Estimates for ideal, clean interfaces

P63/mmc V2AlC(0001) on R-3 BiI3(01-12) by estimated r2SCAN+rVV10 (remark: this method failed a lab check: work of separation) => work per unit area to separate the interface into two free surfaces 2.2 J m-2
P6_3mc InN(10-10)/Pm-3m CsPbCl3(100) interface by estimated r2SCAN+rVV10 => work per unit area to separate the interface into two free surfaces 1.1 J m-2
Cmcm ZrSi2(001)/Cmcm NbB(111) interface by estimated r2SCAN+rVV10 => work per unit area to separate the interface into two free surfaces 3.8 J m-2
interface between Ti(0001) and 4H-structured SiC(11−20) by estimated r2SCAN+rVV10 (remark: this method failed its lab check) => reversible work per unit area to separate the interface into two free surfaces 4.4 J m-2